Estimates for ideal, clean interfaces

[ML-r²SCAN+rVV10] LaBi (100) [Fm-3m] on a SnO2 (110) [P42/mnm] substrate (remark: this method failed a lab check: work of separation): work of interfacial separation = 1.46 J/m²
[ML-r²SCAN+rVV10] TiAl (101) bonded to Ta-terminated tungsten carbide-type TaN (10−12) (remark: this method has passed no lab check, and failed one on pairs that react): work of separation (WoS) = 3.56 J/m²
[ML-r²SCAN+rVV10] Ni(111) on TaB(101) (CrB structure) (remark: this method has passed no lab check, and failed one on pairs that react): work of separation (WoS) = 4.17 J/m²
[ML-r²SCAN+rVV10] TbZn (100) [Pm-3m] on a SiO2 (001) [P43212] substrate (remark: this method failed a lab check: work of separation): work of interfacial separation = 3.18 J/m²
[ML-r²SCAN+rVV10] Pmmn TaNi3(100) on Pm-3m Ca3SnO(110) (remark: this method failed a lab check: work of separation): work of interfacial separation = 1.69 J/m²
[ML-r²SCAN+rVV10] Al (111) [Fm-3m] on a Ba3MgNb2O9 (0001) [P-3m1] substrate (remark: this method failed a lab check: work of separation): work of interfacial separation = 1.27 J/m²
[ML-r²SCAN+rVV10] I4/mmm NbPd3(001) on I-42m Cu2CdSnTe4(001) (remark: this method failed a lab check: work of separation): work of interfacial separation = 2.4 J/m²
[ML-r²SCAN+rVV10] TiNb3O6 (10-11) [R-3] on a CuInO2 (11-20) [R-3m] substrate: work of interfacial separation = 1.3 J/m²
[ML-r²SCAN+rVV10] NiB (111) [Cmcm] on a Nd2O3 (01-11) [P-3m1] substrate (remark: this method failed a lab check: work of separation): work of interfacial separation = 1.55 J/m²
[ML-r²SCAN+rVV10] Zr5Ge3 (0001) [P63/mcm] on an In (001) [I4/mmm] substrate: work of interfacial separation = 2.36 J/m²
[ML-r²SCAN+rVV10] P21/c ZrO2(110) on I4/mmm Sr4P2O(101): work of interfacial separation = 1.42 J/m²
[ML-r²SCAN+rVV10] LiPb (10-11) [R-3m] on a Nb2C (100) [Pnma] substrate: work of interfacial separation = 2.5 J/m²
[ML-r²SCAN+rVV10] MoTe2 (001) [P21/m] on a Ba2TiO4 (010) [P21/c] substrate (remark: this method failed a lab check: work of separation): work of interfacial separation = 0.33 J/m²
[ML-r²SCAN+rVV10] Ta6S (001) [C2/c] on a TiSi (110) [Pnma] substrate: work of interfacial separation = 4.23 J/m²
[ML-r²SCAN+rVV10] Fm-3m AcH2(111) on Fm-3m Fe3Si(111): work of interfacial separation = 2.68 J/m²
[ML-r²SCAN+rVV10] PtGe2 (110) [Pnnm] on a RuO2 (110) [P42/mnm] substrate: work of interfacial separation = 1.71 J/m²
[ML-r²SCAN+rVV10] Ir3Si (101) [I4/mcm] on a LuRh2 (111) [Fd-3m] substrate: work of interfacial separation = 4.81 J/m²
[ML-r²SCAN+rVV10] YB2 (11-20) [P6/mmm] on a TiW (110) [Fd-3m] [bcc (110)] substrate: work of interfacial separation = 3.39 J/m²
[ML-r²SCAN+rVV10] I41md NbAs(001) on P21/c Ba3As14(010) (remark: this method failed a lab check: work of separation): work of interfacial separation = 2.35 J/m²
[ML-r²SCAN+rVV10] R-3m PtCoO2(01-12) on C2/m Ta2Te3(20-1): work of interfacial separation = 0.83 J/m²
[ML-r²SCAN+rVV10] NaF (100) [Fm-3m] on a PrOI (001) [P4/nmm] substrate: work of interfacial separation = 0.17 J/m²
[ML-r²SCAN+rVV10] HgI2 (001) [P42/nmc] on a SiC (110) [F-43m] substrate: work of interfacial separation = 0.62 J/m²
[ML-r²SCAN+rVV10] Co (0001) [P63/mmc] on a Nb3Pt (111) [Pm-3n] substrate: work of interfacial separation = 4.01 J/m²
[ML-r²SCAN+rVV10] Er2O2Se (0001) [P-3m1] on a BiO2 (111) [C2/c] substrate: work of interfacial separation = 1.77 J/m²
[ML-r²SCAN+rVV10] ZnF2 (100) [P42/mnm] on a CdTe (111)A [F-43m] substrate: work of interfacial separation = 0.45 J/m²
[ML-r²SCAN+rVV10] Cmcm Pd3S(110) on Fm-3m Pb(100): work of interfacial separation = 2.12 J/m²
[ML-r²SCAN+rVV10] Fm-3m Cu(110) on Fm-3m NaCl(100) (remark: this method failed a lab check: work of separation): work of interfacial separation = 0.46 J/m²
[ML-r²SCAN+rVV10] CaMg2N2 (10-11) [P-3m1] on a BaI2 (001) [Pnma] substrate: work of interfacial separation = 0.36 J/m²
[ML-r²SCAN+rVV10] Pm-3m ScRh3(110) on P42/mnm ZnF2(100) (remark: this method failed a lab check: work of separation): work of interfacial separation = 1.73 J/m²
[ML-r²SCAN+rVV10] Bi3Se4 (0001) [R-3m] on a Ru7B3 (0001) [P63mc] substrate: work of interfacial separation = 2.84 J/m²
[ML-r²SCAN+rVV10] Bi2O2S (110) [Pnnm] on a RbLaS2 (0001) [R-3m] substrate: work of interfacial separation = 0.27 J/m²
[ML-r²SCAN+rVV10] IrO2 (110) [P42/mnm] on a PtO2 (010) [Pnnm] substrate (remark: this method failed a lab check: work of separation): work of interfacial separation = 1.26 J/m²